Compound, Symmetry, Case, Method, Remark, Transition level above valence band (0/-1) [eV]
Zn3Se2S, Cc, Cr substitutional on Zn (Cr(Zn)), ML-r²SCAN with HSE06 band edges, further charges may be stable, 2.27
AgAl3As2Te2, P-4m2, N on Te's site, ML-r²SCAN+rVV10 with HSE06 band edges, further charges may be stable, 0.09
MgFeMoO4, I41/a, Mo vacancy, ML-HSE06, further charges may be stable, 1.28
Hf2ScLi7N6, P-31m, Li monovacancy (V(Li)), ML-HSE06, further charges may be stable, 0.13
HfThO4, P21, Hf vacancy, ML-HSE06, further charges may be stable, 1.46
scheelite-type CaSeO4, -, C substitutional on O (C(O)), ML-HSE06, further charges may be stable, 4.20
Ba2VN3, P-1, Si on N's site, ML-r²SCAN with HSE06 band edges, further charges may be stable, 1.42
Sb2S3, P-1, Pt substitutional on S (Pt(S)), ML-DD-RSH-CAM, further charges may be stable, 1.82
AlLu3O6, Amm2, interstitial Lu (Lu(i)), ML-DD-RSH-CAM, further charges may be stable, 6.81
FeOF, R-3m, Fe monovacancy (V(Fe)), ML-HSE06, further charges may be stable, 1.68
SiS2, P21/c, Al substitutional on Si (Al(Si)), ML-HSE06, further charges may be stable, 0.76
InAgS2, C2/c, In-on-Ag antisite (In(Ag)), ML-r²SCAN with HSE06 band edges, further charges may be stable, 1.66
Zn2TeSe, R3m, Te-on-Zn antisite (Te(Zn)), ML-DD-RSH-CAM, further charges may be stable, 1.37
MgS, Fm-3m, Al on S's site, ML-HSE06, further charges may be stable, 2.67
CdGeP2, I-42d, Sb substitutional on Ge (Sb(Ge)), ML-DD-RSH-CAM, further charges may be stable, 1.68
Zn4Mg5O9, C2/m, Al substitutional on Zn (Al(Zn)), ML-DD-RSH-CAM, further charges may be stable, 6.24